Properties predicted by machine learning for real and hypothetical materials (not first-principles results):

AuCAs [P3̄, #147], C–Au exchange defect, charge: 0
functional: ML-r2SCAN
energy to exchange two nearby atoms: 4.52 eV

Mg₈WO₄(SO₄)₇ [Cmm2, #35], W–S exchange defect, charge: 0
functional: ML-r2SCAN
energy to exchange two nearby atoms: 0.99 eV

trititanium aluminide [Pm3̄n, #223], Al–Ti exchange defect, charge: 0
functional: ML-r2SCAN
energy to exchange two nearby atoms: 0.78 eV

YErSc₄BiAs₄ [Immm, #71], Er–Y exchange defect, charge: 0
functional: ML-r2SCAN
energy to exchange two nearby atoms: -0.14 eV

Mg3CuTe4 [P-43m], Mg and Cu on each other's sites, charge: 0
functional: ML-r²SCAN+rVV10
energy to exchange two nearby atoms: -0.04 eV

MgPt₃N [Pm3̄m, #221], Mg–Pt exchange defect, charge: 0
functional: ML-r2SCAN
energy to exchange two nearby atoms: 1.76 eV

CrFeIr6 [P4/mmm], Fe and Ir on each other's sites, charge: 0
functional: ML-r2SCAN
energy to exchange two nearby atoms: 0.06 eV

NbAl2 [Fddd], Al and Nb on each other's sites, charge: 0
functional: ML-r2SCAN
energy to exchange two nearby atoms: 2.23 eV

Ag₄AsSe₃ [Cc, #9], Ag–Se exchange defect, charge: 0
functional: ML-r2SCAN
energy to exchange two nearby atoms: 1.35 eV

MoSi [Pmma, #51], Si–Mo exchange defect, charge: 0
functional: ML-r2SCAN
energy to exchange two nearby atoms: 3.86 eV

Ti15IrS32 [R3m], S and Ir on each other's sites, charge: 0
functional: ML-r²SCAN+rVV10
energy to exchange two nearby atoms: 2.45 eV

LaRh₃Pd₂ [P6/mmm, #191], La–Rh exchange defect, charge: 0
functional: ML-r2SCAN
energy to exchange two nearby atoms: 2.94 eV

C₁₂H₉ClN₂O₄ [P1̄, #2], Cl–O exchange defect, charge: 0
functional: ML-r²SCAN+rVV10
energy to exchange two nearby atoms: 2.03 eV

Na3InSb2 [P21/c], In and Na on each other's sites, charge: 0
functional: ML-r²SCAN+rVV10
energy to exchange two nearby atoms: 0.96 eV

In₂C [Pnnm, #58], C–In exchange defect, charge: 0
functional: ML-r2SCAN
energy to exchange two nearby atoms: 4.92 eV

HfMo2O8 [C2/c], Hf and Mo on each other's sites, charge: 0
functional: ML-r2SCAN
energy to exchange two nearby atoms: 2.97 eV